None of the values below was calculated or measured; each is a machine-learned estimate of what the named method would yield. Some random noise has been added.

The association energy (isolated defects minus complex) for neutral pair from neutral constituents obtained with ML-estimated HSE06 for Se on O's site next to interstitial N in α-Al2O3 (R-3c) is 0.3 eV.
Applied to NiAl(110) in contact with Y-terminated YB2(11-21) across an interface containing 2.8e14 atoms/cm² of Cl (remark: this method has passed no lab check, and failed one on pairs that react), ML-estimated r2SCAN+rVV10 gives the work of separation (relaxed separated slabs minus the joined interface, per unit area, with the impurity on its preferred side) as 0.7 J/m^2.
The short answer is that the ML-estimated r2SCAN interfacial segregation energy (energy at the preferred interface site, taking the semiconductor interior as zero) for a single Na interstitial sitting between the ScCo (relaxed from COD 1523971) film and the SiGe(100) surface (remark: an idealized interface) is -1.3 eV.
The short answer is that the ML-estimated HSE06 capture energy (drop in energy on adding one neutral interstitial to the neutral cluster) for the complex formed when an extra Ru atom between lattice sites joins a vacant site bordered by three Bi in substitutional positions in diamond-cubic Ge (Fd-3m) is 0.85 eV.
In this work, the interstitial detachment energy (cost of moving the added interstitial far from the cluster, all species neutral) for the vacancy-dopant cluster SeV in diamond cubic Si with Al at an interstitial site attached at the ML-estimated HSE06 level is 5.5 eV.
For TiN(001) bonded to N-terminated Ta2N(-12-11) with 3.9e14 atoms/cm² of Mn in between (remark: not checked against measurements), ML-estimated r2SCAN gives the work of separation (relaxed, with the impurity staying on whichever surface gives the lower energy) as 2.0 J/m^2.
ML-estimated r2SCAN puts the segregation energy (best interface site versus semiconductor bulk, negative values favour pile-up) for an extra Ag atom between lattice sites at the Ge(110) face beneath a layer of HfGe (remark: an idealized interface) at -1.9 eV.
For the binding energy (neutral defects, energy released on pairing) for the carbon–germanium complex (CO–GeSn) in α-tin monoxide (P4/nmm), the ML-estimated HSE06 value is 0.3 eV.
Modelling Cu on Ge's site next to interstitial Cu in diamond-cubic Ge (Fd-3m) with ML-estimated HSE06, one finds that the binding energy (positive if they attract) (between neutral defects) is 1.4 eV.
Method: ML-estimated r2SCAN; property: interfacial segregation energy; structure: the O interstitial at the plane of contact between CoSi2 and Si(111) (remark: an idealized interface); value: 0.1 eV.
When Ag(111) bonded to Ni2Si(210) with 1.17 ML of F in between (remark: this method has passed no lab check, and failed one on pairs that react) is treated with ML-estimated r2SCAN+rVV10, the interfacial work of separation (both surfaces relaxed, impurity retained by the one that binds it more strongly) is 0.61 J/m^2.
This section concerns B occupying one Si site at the boundary between SiGe3(001) and a film of amorphous Hf0.7Ga0.3O1.85 (remark: an idealized interface; a learned potential made the glass), whose bulk-to-interface segregation energy in ML-estimated r2SCAN is 0.0 eV.
This section concerns the Pd(001)/tetragonal zirconia-structured ZrO2(101) boundary decorated with C impurities at 1.4e15 cm⁻² (remark: this method failed a lab check: a work of adhesion's change between two substrates), whose relaxed work of separation (impurity left on the energetically preferred surface) in ML-estimated r2SCAN+rVV10 is about 0.9 J/m^2.
ML-estimated HSE06 puts the binding energy (neutral defects, positive if bound) for an As–Cr defect pair (As_O–Cr_i) in C-type Sc2O3 at 3.38 eV.
The predicted work of separation after relaxation for a layer of Ga(010) on a substrate of WSi2(101) with 9.9 atoms of O per square nanometre sandwiched between them (remark: this method has passed no lab check, and failed one on pairs that react), using ML-estimated r2SCAN+rVV10, is 1.4 J/m^2.
